Estimated by a model fitted to DFT

When a barium-for-hafnium substitution complexed with a native oxygen interstitial in monoclinic hafnium oxide is calculated with ML-estimated HSE (remark: shallow levels aren't counted), the transition level above valence band (0/-2) is 1.88 eV.